Estimates, from a fitted model

Columns: ML-estimated elastic constant C44 [gigapascals]; ML-estimated melting point T_m [K]; ML-estimated thermal conductivity [W/m·K]; ML-estimated heat of formation [eV/atom]; ML-estimated Debye θ [K]
MoPbWC3 = 80, 1988, 23.5, 0.09, 379
VNbHf = 28.9, 1864, 14.9, -0.06, 208
Li4Al3Ge3BrO12 = 40.0, 1586, 3.69, -2.6, 477
Ho0.7Y0.3 = 25.2, 1601, 9.4, -0.08, 195
RbSmBr4 = 6.2, 913, 0.62, -2.2, 128
CsCo = 1.69, 619, 4.46, 0.23, 92.2
ordered K1.5Li0.5CrO4 = 13.3, 989, 1.76, -2.1, 307
Fe3Al2(GeO4)3 = 87, 1689, 4.10, -2.2, 606
Nb0.92Mn2.08 = 103, 1744, 6.9, -0.15, 416
PdN = 46.8, 1277, 51, 0.27, 348
Cs0.08Rb0.92Br = 4.04, 923, 1.69, -2.0, 133
AlN0.99O0.01 = 123, 2911, 147, -1.7, 964
Pm-3m CeSi3 = 74, 1747, 21.8, -0.53, 411
B2Cu2H3F13 = 12.5, 535, 2.05, -2.3, 296
Im-3m Nb0.92Mo0.08 = 22.1, 2490, 34.3, -0.04, 270
In0.9Si0.1 = 9.1, 429, 38.2, -0.03, 122